Estimates, from a fitted model

ML-estimated highest phonon frequency [cm⁻¹]:
LuBiTeSe2 177
Li2Cu(MoO4)2 928
Sn3IrO8 789
Ce0.95Sc0.05MgSi2 395
ScSbCu2O6 764
Tm3Sc5O12 694
Cs2K3PdN3 892
Ir0.82Cu0.18S2 444
EuLa4S2NO8 890
Yb2Mo5O13 786
RbTa0.05Nb0.95Ge3O9 995
CdCo2WO6 782
InCoAsO 501
Y1.84La0.16Na0.3O2.92 (C2/m) 633
PrGeSbO6 730
BaGd2MgO5 650